Crystal	Symmetry	System	Method	Remark	Result
ScAu on In2AsP(110)	-	-	ML-r2SCAN	-	interfacial energy -0.28 J/m²
Sc8UP2O8	C2	(10-1) surface	ML-r2SCAN	-	E$_{vac}$ − E$_F$ 2.55 eV
MgZn$_2$S$_3$	Cc	-	ML-r²SCAN+rVV10, quasi-harmonic to first order	-	direction-averaged linear expansion coefficient α$_L$(300 K) computed with the r2SCAN functional 6.0 10⁻⁶/K
a-(SiO$_2$)$_{0.488}$(Al$_2$O$_3$)$_{0.189}$(HfO$_2$)$_{0.293}$(B$_2$O$_3$)$_{0.03}$	-	-	ML-r2SCAN	a learned potential made the glass	ε(0) 7.6
Ti3Ru4Si	P4/mmm	-	ML-r2SCAN	-	resistivity ρ at 300 K 13.4 μΩ-cm
Ta$_3$GaC	Cm	-	ML-r2SCAN	-	resistivity ρ at 300 K 52 μΩ-cm
Mg$_2$ZrRh$_3$	P6$_3$/mcm	-	ML-r2SCAN	-	modulus of rigidity 57 GPa
Zn$_2$SnO$_4$ (zinc orthostannate)	Cmmm	H interstitial (H$_{i}$)	ML-HSE06	further charges may be stable	(+/0) donor level above the valence band 2.46 eV
RbMnSbCl6	P312	-	ML-HSE06	-	optical dielectric constant 3.00
SrTa$_6$Se$_{16}$	Amm2	-	ML-HSE06	-	optical dielectric constant 10.6
Ba$_3$SeO$_6$	C2/m	(2 2 $\bar{1}$) surface	ML-r2SCAN	-	γ$_{surf}$ 0.71 J/m²
Cs$_3$RbPb$_2$Ge$_2$	C2	(2 0 $\bar{1}$) surface	ML-r²SCAN+rVV10	-	γ$_{surf}$ 0.25 J/m²
Rb$_2$SbGaS$_5$	Cmc2$_1$	-	ML-r²SCAN+rVV10	-	electron band mass 0.66 m_0
Ti$_2$Co$_2$Zn	Immm	-	ML-r2SCAN	-	estimated E$_g$ 0.00 eV
Mg$_{16}$TcAs$_7$N$_{24}$	P1	W substituting for Tc (W$_{Tc}$)	ML-r²SCAN with HSE06 band edges	further charges may be stable	(0/-) acceptor level above the valence band 2.45 eV
crystalline Hf3ZrN4 on amorphous HfSiO4 with 4.5 O/nm² between them	-	-	ML-r2SCAN	a learned potential made the glass	unrelaxed work of separation 3.70 J/m²
Ba$_2$SnP	Cmcm	-	ML-r2SCAN	-	formation energy -0.99 eV/atom
Y$_2$Ag$_2$SnSi	Cmmm	-	ML-HSE06	-	estimated E$_g$ 0.00 eV
C$_{19}$H$_{12}$F$_5$NO$_2$S	P1	-	ML-r²SCAN+rVV10	-	bulk modulus B$_0$ 12.1 GPa
Si(100) (Fd$\bar{3}$m) grown on Ag$_2$GeO$_3$(001) (P2$_1$2$_1$2$_1$)	-	-	ML-r²SCAN+rVV10	this method failed a lab check	work per unit area to separate the interface into two free surfaces 2.77 J/m²
Sc$_2$CdSb	Pm$\bar{3}$m	-	ML-r2SCAN	-	bulk modulus B$_0$ 74 GPa
TiW3	P4/mmm	-	ML-r2SCAN	-	resistivity ρ at 300 K 9.3 μΩ-cm
C8H5KO4	Pca21	-	ML-r²SCAN+rVV10	without LO-TO splitting	ω$_{max}$(Γ) 3170 cm^-1
AgZn$_2$GaTe$_2$S$_2$	Cm	neutral missing Ag atom (v$_{Ag}$), Ag-rich	ML-r²SCAN+rVV10	-	ΔE$_f$ 0.27 eV